These calculated values have been blurred a little, so none is exact

approximate HSE06 predicts that Ga on the Al site next to Mg on the Al site in wurtzite aluminum nitride has a binding energy (positive if they attract) (Fermi level at mid-gap) of 0.37 eV.
approximate HSE06 gives the H interstitial next to the H interstitial in baddeleyite (zirconium oxide) a binding energy (positive if they attract) (between neutral defects) of 3.01 eV.
approximate HSE06 gives F on the O site next to a vacant O site in wurtzite beryllia (remark: F_O–v_O(-2) has rearranged away from the named sites) a transition level below conduction band (-1/-2) of 1.27 eV.
approximate HSE06 gives C on the O site next to Hf on the In site in c-indium sesquioxide a binding energy (positive if they attract) (between neutral defects) of -0.38 eV.